{"formula": "CsIr2Si2", "sg": "I4/mmm", "xc": "ML-r²SCAN+rVV10", "bulk elastic modulus [GPa]": 53}